{"formula": "SmSI(0001)/SnSe2(0001)", "xc": "ML-r2SCAN+rVV10", "interface dipole [eV]": -0.13}
{"formula": "LaOF(001)/CdP2(100)", "xc": "ML-r2SCAN+rVV10", "interface dipole [eV]": 0.05}
{"formula": "MgS(100)/GaP(111)B", "xc": "ML-r2SCAN+rVV10", "interface dipole [eV]": -0.92}
{"formula": "LaB6(111)/BaSnO3(100), lattice match 2", "xc": "ML-r2SCAN+rVV10", "interface dipole [eV]": 0.17}
{"formula": "BaTe3(001)/SrZnF4(001), lattice match 2", "xc": "ML-r2SCAN+rVV10", "interface dipole [eV]": -0.08}
{"formula": "MgPdF6(01-12)/BaO2(001)", "xc": "ML-r2SCAN+rVV10", "interface dipole [eV]": 2.82}
{"formula": "ilmenite-type CaSnO3(01-12)/TiO2(101) [P4_2/mnm]", "xc": "ML-r2SCAN+rVV10", "interface dipole [eV]": -1.61}
{"formula": "Nd2O2Te(101)/BaNiO3(10-10)", "xc": "ML-r2SCAN+rVV10", "interface dipole [eV]": 0.32}
{"formula": "CsF(100)/rhombohedral CuAlO2(01-12)", "xc": "ML-r2SCAN+rVV10", "interface dipole [eV]": -2.72}
{"formula": "YbIn(110)/CuInSe2(101), lattice match 2", "xc": "ML-r2SCAN+rVV10", "interface dipole [eV]": -1.23}
{"formula": "Ba2ZrO4(001)/6H SiC(10-10)", "xc": "ML-r2SCAN+rVV10", "interface dipole [eV]": -3.47}
{"formula": "P3221 SiO2(01-11) on P63/mmc InSe(0001)", "xc": "ML-r2SCAN+rVV10", "interface dipole [eV]": 1.45}